Machine-learning estimates, not calculations

Within ML-r2SCAN+rVV10, the platinum (110)/BaPd (010) interface is found to have a work of separation per unit area of 2.5 J/m². Within ML-r2SCAN+rVV10, I4/mmm MoSi2(001) on Pnma Pt2Ge3(001) is found to have a work of separation per unit area of 2.3 J/m². the osmium (0001)/zinc metasilicate (100) interface was studied in ML-r2SCAN+rVV10 (remark: this method failed a lab check: work of separation), where its work of separation per unit area equals 1.4 J/m². the bismuth oxybromide (001)/magnesium aluminate (100) interface was studied in ML-r2SCAN+rVV10, where its work of separation per unit area equals 0.7 J/m². Within ML-r2SCAN+rVV10, the lead selenide (100)/cobalt triantimonide (110) interface is found to have a work of separation per unit area of 0.8 J/m². Within ML-r2SCAN+rVV10, P4/nmm TmOI(001) on I41/a CaMoO4(001) is found to have a work of separation per unit area of 0.3 J/m². Within ML-r2SCAN+rVV10, the holmium (101̄0)/zirconium monotelluride (101̄0) interface is found to have a work of separation per unit area of 1.8 J/m². the yttrium dihydride (111)/Cu₂CdSiTe₄ (001) interface was studied in ML-r2SCAN+rVV10 (remark: this method failed a lab check: work of separation), where its work of separation per unit area equals 0.9 J/m². Within ML-r2SCAN+rVV10, the PtSn (101̄1)/silver indium sulfide (110) interface (remark: this method failed a lab check: work of separation) is found to have a work of separation per unit area of 1.3 J/m². the tantalum hemicarbide (011̄1)/lanthanum copper oxyselenide (100) interface was studied in ML-r2SCAN+rVV10 (remark: this method failed a lab check: work of separation), where its work of separation per unit area equals 1.6 J/m². the Ir₃Si (110)/scandium monogermanide (001) interface was studied in ML-r2SCAN+rVV10, where its work of separation per unit area equals 4.6 J/m². Within ML-r2SCAN+rVV10, the gallium (111)/barium fluoride (110) interface (remark: this method failed a lab check: work of separation) is found to have a work of separation per unit area of 0.6 J/m². Within ML-r2SCAN+rVV10, the hexagonal cobalt (0001)/cubic gallium nitride (111)A interface (remark: this method failed a lab check: work of separation) is found to have a work of separation per unit area of 3.8 J/m². the hexagonal cobalt (0001)/Sm₂O₂Te (101) interface was studied in ML-r2SCAN+rVV10 (remark: this method failed a lab check: work of separation), where its work of separation per unit area equals 1.5 J/m². the titanium (0001)/Pd₃S (111) interface was studied in ML-r2SCAN+rVV10, where its work of separation per unit area equals 4.6 J/m². P63/m Si3N4(10-10) on Pnma MoO3(100) was studied in ML-r2SCAN+rVV10, where its work of separation per unit area equals 1.5 J/m². the Pd₃Sn (111)/gold (111) interface was studied in ML-r2SCAN+rVV10, where its work of separation per unit area equals 2.7 J/m². P4/nmm ZrSiS(001) on Pbcn W2C(101) was studied in ML-r2SCAN+rVV10, where its work of separation per unit area equals 2 J/m². I4/mmm In(001) on R-3c Al2O3(01-12) was studied in ML-r2SCAN+rVV10 (remark: this method failed a lab check: work of separation), where its work of separation per unit area equals 0.5 J/m². Pm-3m VTc(100) on Fm-3m HoS(100) was studied in ML-r2SCAN+rVV10, where its work of separation per unit area equals 2.6 J/m². the YAg (111)/Mg₄Nb₂O₉ (0001) interface was studied in ML-r2SCAN+rVV10 (remark: this method failed a lab check: work of separation), where its work of separation per unit area equals 2.2 J/m². Within ML-r2SCAN+rVV10, Pnma GeSe(001) on F-43m BN(100) is found to have a work of separation per unit area of 1.5 J/m². Within ML-r2SCAN+rVV10, the yttrium dititanate (110)/lead fluoride (110) interface is found to have a work of separation per unit area of 0.7 J/m². Within ML-r2SCAN+rVV10, the gold (110)/gold(I) bromide (001) interface (remark: this method failed a lab check: work of separation) is found to have a work of separation per unit area of 0.5 J/m². Within ML-r2SCAN+rVV10, Sr(001) on NaCl(001) (rock salt structure) (remark: this method failed a lab check: a work of adhesion's change between two substrates) is found to have an interface separation energy of 0.2 J/m². Within ML-r2SCAN+rVV10, the Ta₂Se (001)/titanium aluminide (101) interface is found to have a work of separation per unit area of 1.2 J/m². the tungsten carbide (101̄0)/lanthanum antimonide (100) interface was studied in ML-r2SCAN+rVV10, where its work of separation per unit area equals 1.9 J/m². the Y₂BiO₂ (001)/zirconium monotelluride (101̄0) interface was studied in ML-r2SCAN+rVV10, where its work of separation per unit area equals 2.2 J/m². the erbium (0001)/CoSn (101̄0) interface was studied in ML-r2SCAN+rVV10, where its work of separation per unit area equals 3.3 J/m². Within ML-r2SCAN+rVV10, the magnesium phosphide (110)/c-BN (110) interface is found to have a work of separation per unit area of 0.9 J/m². Within ML-r2SCAN+rVV10, the strontium pyroborate (001)/zinc oxide (101̄0) interface is found to have a work of separation per unit area of 1.5 J/m². the Mo₃Al₂C (100)/titanium monoboride (001) interface was studied in ML-r2SCAN+rVV10, where its work of separation per unit area equals 5.1 J/m².